| Formula | Space group | System | Method | Result |
|---|---|---|---|---|
| Al2Ge(112) slab | C2, #5 | - | ML-RPBE | RPBE adsorption energy of H 0.0 eV |
| Ca2MnNi2(010) slab | C2/m, #12 | - | ML-RPBE | RPBE adsorption energy of H -0.6 eV |
| Fe12Ge5(01-12) slab | R32, #155 | - | ML-r2SCAN | E_ads(H) from r2SCAN -0.8 eV |
| Ca2LaIr(110) slab | Cmcm, #63 | - | ML-RPBE | ΔE_OH* (RPBE) -1.9 eV |
| La2CoSi3 | P6/mmm | (20-21) surface | ML-RPBE | RPBE adsorption energy of O -1.8 eV |
| VCr4Si12W | P21/c | (111) surface | ML-r2SCAN | adsorption energy of OH calculated with the r²SCAN functional -1.1 eV |
| Fe5Bi8(100) slab | C2/m, #12 | - | ML-RPBE | ΔE_OH* (RPBE) 0.2 eV |
| MoP2S(1-10) slab | P-1, #2 | - | ML-r2SCAN | E_ads(H) from r2SCAN -0.2 eV |
| Mo3O5(OH) | P2_1/c, #14 | (100) surface plane | an ML model of the study of adsorption in HSE06+D4 (starting from r²SCAN's structures) | energy of adsorption of CO from the D4-corrected HSE06 hybrid functional -1.0 eV |
| V8GaSi9S6(001) slab | Cm, #8 | - | an ML model of the study of adsorption in HSE06 (starting from r²SCAN's structures) | HSE06 adsorption energy of H -0.2 eV |
| CaSn3Ta2O12(30-1) slab | C2/c, #15 | - | an ML model of the study of adsorption in HSE06+D4 (starting from r²SCAN's structures) | energy of adsorption of sulfur from D4-corrected HSE06 0.0 eV |
| MgCu4Bi(110) slab | F-43m, #216 | - | ML-RPBE | ΔE_OH* (RPBE) -0.6 eV |
| TiRh8Sn2(100) slab | Immm, #71 | - | ML-r2SCAN | E_ads(H) from r2SCAN -0.8 eV |
| ZrTi2Ta4(110) slab | I4/mmm, #139 | - | ML-RPBE | RPBE adsorption energy of N -2.9 eV |
| InSnGeMoPb3(001) slab | Cm, #8 | - | ML-RPBE | ΔE_OH* (RPBE) 0.2 eV |
| RhAu(101) slab | P4/mmm, #123 | - | ML-r2SCAN | E_ads(H) from r2SCAN -0.5 eV |
| Ba3AgCrN3(20-21) slab | P6_3/m, #176 | - | an ML model of the study of adsorption in HSE06 (starting from r²SCAN's structures) | HSE06 adsorption energy of H -0.7 eV |
| LaHfAs2 | R-3m | (0001) surface | an ML model of the study of adsorption in HSE06+D4 (starting from r²SCAN's structures) | energy of adsorption of hydrogen from D4-corrected HSE06 -0.9 eV |
| UHfTa2C4(01-18) slab | R3m, #160 | - | an ML model of the study of adsorption in HSE06 (starting from r²SCAN's structures) | HSE06 adsorption energy of H -0.3 eV |
| Pt3GaAl2(010) slab | Cmmm, #65 | - | ML-RPBE | RPBE adsorption energy of O 0.6 eV |
| SrPd2Ge2 | I4/mmm | (001) surface | an ML model of the study of adsorption in HSE06 (starting from r²SCAN's structures) | HSE06 adsorption energy of H -0.1 eV |
| N3Sb | Pm-3n | (100) surface | ML-BEEF-vdW, on RPBE's structures | ΔE_ads of H* (DFT, BEEF-vdW) 0.0 eV |
| CdZn3O4(331) slab | P-43m, #215 | - | ML-r2SCAN | E_ads(O) from r2SCAN 3.1 eV |
| Ta5Si | Cmmm | (110) surface | ML-r2SCAN | E_ads(N) from r2SCAN -2.7 eV |